Estimated by a model fitted to DFT

crystal; space group; case; method; remark; result
α-Al2O3; -; Ni_{i}–Si_{O}; ML-DFT-HSE06; shallow levels aren't counted; transition level above valence band (-1/-2) 5.64 eV
m-HfO2; -; Cu_{i}–F_{O}; ML-DFT-HSE06; shallow levels aren't counted; transition level above valence band (+2/0) 4.49 eV
HfZrO4; Pc, no. 7; Na_{Hf}–Mg_{Hf}, chemically ordered alloy; ML-estimated DFT-HSE06; shallow levels aren't counted; transition level above valence band (-1/-2) 1.46 eV